Properties predicted by machine learning for materials that may not exist (not calculations).

## amorphous NiWAlB (atomic ratio Ni:W:Al:B = 39:25:12:24)
ML-r2SCAN meta-GGA results
remark: a learned potential made the glass; the modulus is about 15% above a fully relaxed glass's
E-modulus: 192 GPa

## amorphous B74C26 oxynitride with 47% N
ML-r2SCAN+rVV10 results
remark: a learned potential made the glass
E-modulus: 79 GPa

## amorphous Si–Ti–O (26 at.% Si, 7.3 at.% Ti and 66.7 at.% O)
ML-r2SCAN+rVV10 results
remark: a learned potential made the glass
E-modulus: 62 GPa

## amorphous Al50Te37Au13 oxide
ML-r2SCAN+rVV10 results
remark: a learned potential made the glass
E-modulus: 75 GPa

## amorphous Ta–Ti–Ga–O (19.8 at.% Ta, 5.9 at.% Ti, 5.3 at.% Ga and 69.1 at.% O)
ML-r2SCAN+rVV10 results
remark: a learned potential made the glass
E-modulus: 94 GPa

## amorphous Hf–Ge–O (32 at.% Hf, 1.3 at.% Ge and 66.7 at.% O)
ML-r2SCAN+rVV10 results
remark: a learned potential made the glass
E-modulus: 149 GPa

## amorphous arsenic-tellurium-selenium-sulfur (56 at.% As, 7 at.% Te, 33 at.% Se and 4 at.% S)
ML-r2SCAN+rVV10 results
remark: a learned potential made the glass
E-modulus: 17.7 GPa

## amorphous MoHf (atomic ratio Mo:Hf = 53:47)
ML-r2SCAN meta-GGA results
remark: a learned potential made the glass; the modulus is about 15% above a fully relaxed glass's
E-modulus: 111 GPa

## amorphous Ge54Ir18Al15Si13 oxide
ML-r2SCAN+rVV10 results
remark: a learned potential made the glass
E-modulus: 59 GPa

## amorphous Fe68B16Co16
ML-r2SCAN meta-GGA results
remark: a learned potential made the glass; the modulus is about 15% above a fully relaxed glass's
E-modulus: 169 GPa

## amorphous InSiSbTe (atomic ratio In:Si:Sb:Te = 25:8:4:63)
ML-r2SCAN+rVV10 results
remark: a learned potential made the glass
E-modulus: 22.8 GPa

## amorphous Ge65Zr10Te25
ML-r2SCAN+rVV10 results
remark: a learned potential made the glass
E-modulus: 55 GPa